Q: What does ML-DFT-r2SCAN give for NiAs on GaN(101̄0)?
A: The interfacial energy is 1.63 J/m^2.

Task: estimate the ML-DFT-r2SCAN result for ErH2 on AlSb(001).
Answer: interfacial energy 0.35 J/m^2

Q: What does ML-DFT-r2SCAN give for ZrZn₂ on GaSb(100)?
A: The interfacial energy is 0.44 J/m^2.

Q: What does ML-DFT-r2SCAN give for ScB2 on GaAs(001)?
A: The interfacial energy is 0.86 J/m^2.

Task: estimate the ML-DFT-r2SCAN result for Lu₅Si₃ on CdTe(001).
Answer: interfacial energy -0.25 J/m^2

Task: estimate the ML-DFT-r2SCAN result for ScAs on BAs(001).
Answer: interfacial energy 1.13 J/m^2

Task: estimate the ML-DFT-r2SCAN result for VIr₃ on AlSb(001).
Answer: interfacial energy 0.54 J/m^2

Task: estimate the ML-DFT-r2SCAN result for PtBi2 on AlGaN2(10-10).
Answer: interfacial energy 2.10 J/m^2